Formula; Space group; Theory; Total solar absorptance of an opaque surface [%]
CoAgZn6; Pmm2; ML-r²SCAN; 34.4
Mg2Pt5Ni; P2/m; ML-r²SCAN; 31.4
ZrIr2Ru2; Cmcm; ML-r²SCAN; 33.1
Ge4Au2Sn7; C2/m; ML-r²SCAN; 34.4